Machine-learning estimates, not calculations

## 4H-SiC, migration of the Cu_{C}–V_{C} pair, -1 charge state
ML-r²SCAN results
migration barrier: 4.03 eV

## garnet Y₃Al₅O₁₂, interstitial W (Wᵢ) diffusion, +4 charge state
ML-HSE results
migration barrier: 1.58 eV

## wurtzite BeO, interstitial Ta (Taᵢ) diffusion, +3 charge state
estimated r²SCAN results
migration barrier: 2.4 eV

## wurtzite ZnO, interstitial Zr (Zrᵢ) diffusion, +2 charge state
ML-estimated HSE results
migration barrier: 1.32 eV

## polar orthorhombic HfO₂, migration of the P_{O}–V_{O} pair, +1 charge state
estimated HSE results
migration barrier: 1.75 eV

## tetragonal ZrO₂, interstitial Nb (Nbᵢ) diffusion, +3 charge state
ML-estimated r²SCAN results
migration barrier: 2.2 eV

## Sc2O3 (Ia-3), Ag migration by the vacancy mechanism, bixbyite, on Sc's site, paired with a vacancy of Sc, charge -5
ML-estimated r²SCAN results
migration barrier: 2.23 eV

## zinc-blende InP, interstitial Cr (Crᵢ) diffusion, +2 charge state
ML-r²SCAN results
migration barrier: 0.98 eV

## CdTe (F-43m), Co migration by the interstitial mechanism, zinc-blende, charge +3
estimated HSE results
migration barrier: 0.86 eV

## ordered zinc-blende In₀.₅Ga₀.₅As, interstitial W (Wᵢ) diffusion, neutral
ML-HSE results
migration barrier: 0.87 eV

## bcc Nb, migration of the Ru_{Nb}–V_{Nb} pair
ML-r²SCAN results
migration barrier: 1.37 eV

## fluorite-type CaF₂, interstitial Se (Seᵢ) diffusion, +2 charge state
ML-predicted r²SCAN results
migration barrier: 1.44 eV

## AlN (P63mc), Ti migration by the interstitial mechanism, wurtzite, charge 0
surrogate HSE results
migration barrier: 2.09 eV

## θ-Al₂O₃, migration of the Sr_{Al}–V_{Al} pair, -4 charge state
surrogate r²SCAN results
migration barrier: 3.03 eV

## SnO (P4/nmm), Mg migration by the interstitial mechanism, tetragonal, charge +2
surrogate r²SCAN results
migration barrier: 0.66 eV

## zinc-blende GaP, interstitial O (Oᵢ) diffusion, -2 charge state
ML-r²SCAN results
migration barrier: 1.9 eV